Output of a DFT surrogate for known or invented materials (not simulated directly)

W(110)/graphite-structured C(0001) was studied in ML-r²SCAN+rVV10 (remark: this method failed a lab check), where its work of separation equals 0.83 J/m².
Within ML-r²SCAN+rVV10, Co(0001)/BeAl2O4(101) (remark: this method failed a lab check) is found to have a work of separation of 1.42 J/m².
Within ML-r²SCAN+rVV10, Zr(0001)/BaO-terminated BaTiO3(001) (remark: this method failed a lab check) is found to have a work of separation of 1.38 J/m².
Within ML-r²SCAN+rVV10, Cu(001) on CaCO3(10−14) (calcite structure) (remark: this method failed a lab check) is found to have a work of separation of 0.63 J/m².